# Values estimated by a neural network

At the ML-r²SCAN+rVV10 level, a K₄SeCl₂(101) slab (space group I4̄2d, #122) shows a surface energy of 0.30 J/m^2.
At the ML-r2SCAN meta-GGA level, a Hf₂Sc₃Ge₃(001) slab (space group I4mm, #107) shows a surface energy of 1.15 J/m^2.
At the ML-r2SCAN meta-GGA level, the (111) surface of Ca2Os3O8 (space group C2/m) shows a surface energy of 1.05 J/m^2.
According to ML-r²SCAN+rVV10, a RbBrF₄(321) slab (space group I4/mcm, #140) has a surface energy of 0.25 J/m^2.
According to ML-r2SCAN meta-GGA, the (10-10) surface of KIF6 (space group R-3) has a surface energy of 0.11 J/m^2.
At the ML-r2SCAN meta-GGA level, the (10-12) surface of Mo2In3Te (space group P63/mmc) shows a surface energy of 0.58 J/m^2.
At the ML-r2SCAN meta-GGA level, a LaAu₅Ir₂(001) slab (space group I4/mmm, #139) shows a surface energy of 1.00 J/m^2.
At the ML-r2SCAN meta-GGA level, a WBi₁₂CrO₂₄(112̄0) slab (space group R3̄, #148) shows a surface energy of 0.30 J/m^2.